Estimated by a model fitted to DFT

[ML-estimated r2SCAN+rVV10] Zr₃GeO₈(101)/CaP(101̄0) interface: ideal work of separation = 1.88 J/m²
[ML-estimated r2SCAN+rVV10] P6/mmm ThNi2(10-10) on I4/mmm Bi2O2Te(101) (remark: this method failed a lab check: work of separation): ideal work of separation = 2.08 J/m²
[ML-estimated r2SCAN+rVV10] orthorhombic CsPbBr₃(010)/cubic CdS(100) interface: ideal work of separation = 0.69 J/m²
[ML-estimated r2SCAN+rVV10] Ni₃Si(111)/ZnPdF₆(0001) interface (remark: this method failed a lab check: work of separation): ideal work of separation = 2.68 J/m²
[ML-estimated r2SCAN+rVV10] SrH₂(011)/GaPO₄(0001) interface: ideal work of separation = 1.9 J/m²
[ML-estimated r2SCAN+rVV10] R-3 La4Ti3O12(0001) on P-3m1 CaMg2Sb2(0001): ideal work of separation = 1.19 J/m²
[ML-estimated r2SCAN+rVV10] BaPd(010)/TaON(111̄) interface (remark: this method failed a lab check: work of separation): ideal work of separation = 1.08 J/m²
[ML-estimated r2SCAN+rVV10] SrSn(111)/PbS(100) interface (remark: this method failed a lab check: work of separation): ideal work of separation = 0.76 J/m²
[ML-estimated r2SCAN+rVV10] Ir₃Si(001)/CaTiO₃(010) interface (remark: this method failed a lab check: work of separation): ideal work of separation = 2.46 J/m²
[ML-estimated r2SCAN+rVV10] Ti(0001) deposited on MgCO₃(101̄4) (calcite type) (remark: this method failed a lab check: a work of adhesion's change between two substrates): ideal work of separation = 1.6 J/m²
[ML-estimated r2SCAN+rVV10] Fm-3m CaO(100) on P-3m1 Pr2O2Se(0001): ideal work of separation = 0.9 J/m²
[ML-estimated r2SCAN+rVV10] Ca₃SnO(110)/CaWO₄(112) interface: ideal work of separation = 0.79 J/m²
[ML-estimated r2SCAN+rVV10] V(111)/MoP(0001) interface: ideal work of separation = 5.21 J/m²
[ML-estimated r2SCAN+rVV10] SrRuO₃(010)/YGe(111) interface: ideal work of separation = 3.68 J/m²
[ML-estimated r2SCAN+rVV10] P63/mmc Ti2AlC(0001) on I-42d CuAlSe2(101) (remark: this method failed a lab check: work of separation): ideal work of separation = 2.64 J/m²
[ML-estimated r2SCAN+rVV10] Pd₂Ge(101̄0)/Sr₃SiO(001) interface (remark: this method failed a lab check: work of separation): ideal work of separation = 1.78 J/m²
[ML-estimated r2SCAN+rVV10] Ge(110)/CoCr₂O₄(110) interface: ideal work of separation = 1.59 J/m²
[ML-estimated r2SCAN+rVV10] SnO₂(100)/Ba₃V₂O₈(011̄2) interface: ideal work of separation = 1.05 J/m²
[ML-estimated r2SCAN+rVV10] TaN(112̄0) (P6̄2m)/HfN(100) interface: ideal work of separation = 2.94 J/m²
[ML-estimated r2SCAN+rVV10] PbClF(001)/cubic CdS(110) interface: ideal work of separation = 0.4 J/m²
[ML-estimated r2SCAN+rVV10] CsICl₂(101̄1)/Ag₂BaSnS₄(010) interface: ideal work of separation = 0.5 J/m²
[ML-estimated r2SCAN+rVV10] Ho(0001)/YAg(100) interface: ideal work of separation = 2.54 J/m²
[ML-estimated r2SCAN+rVV10] FeRh(100)/Mo₃Ge(100) interface: ideal work of separation = 4.6 J/m²
[ML-estimated r2SCAN+rVV10] BaAg₅(112̄1)/LaMg₃(100) interface: ideal work of separation = 1.75 J/m²
[ML-estimated r2SCAN+rVV10] Zr₃Al₃C₅(0001)/PbSe(100) interface (remark: this method failed a lab check: work of separation): ideal work of separation = 1.49 J/m²
[ML-estimated r2SCAN+rVV10] Ga(010) deposited on SnO(001) (litharge type) (remark: this method failed a lab check: a work of adhesion's change between two substrates): ideal work of separation = 0.4 J/m²
[ML-estimated r2SCAN+rVV10] LaZn(110)/MoC(101̄0) interface: ideal work of separation = 3.45 J/m²
[ML-estimated r2SCAN+rVV10] Nb₃Se₄(101̄0)/LiPd(101̄0) interface: ideal work of separation = 1.69 J/m²
[ML-estimated r2SCAN+rVV10] Fd-3m LuIr2(111) on Fd-3m YNi2(111): ideal work of separation = 5.09 J/m²
[ML-estimated r2SCAN+rVV10] LaS(100)/WSi₂(101) interface: ideal work of separation = 2.05 J/m²
[ML-estimated r2SCAN+rVV10] TaN(112̄0) (P6̄2m)/Ag₃AsS₃(112̄0) interface (remark: this method failed a lab check: work of separation): ideal work of separation = 0.69 J/m²
[ML-estimated r2SCAN+rVV10] P213 RhSi(110) on F-43m AlAs(110) (remark: this method failed a lab check: work of separation): ideal work of separation = 1.35 J/m²